Calculated results with some random noise added

Q: What does approximate r2SCAN give for the N interstitial with charge -1 in GaP (zinc-blende)?
A: The migration barrier (in all three dimensions) is 1.93 eV.

Q: What does approximate r2SCAN give for migration of interstitial nickel in GaN in P63mc (wurtzite, charge 0)?
A: The migration barrier (within the (0 0 1) plane) is 0.69 eV.

Q: What does approximate HSE06 give for the -2 state of Ca_Mg with a neighbouring V_Mg in MgO in Fm-3m (rock-salt)?
A: The kinetic barrier to long-range diffusion (in all three dimensions) is 2.39 eV.

Task: estimate the approximate r2SCAN result for vacancy-assisted F on O sites (with V_O) in charge state +3 in Sc2O3 (bixbyite) (remark: The guest and the vacancy have formal charges of one sign, so they may repel, and be kept together only by the definition).
Answer: migration barrier (in all three dimensions) 0.95 eV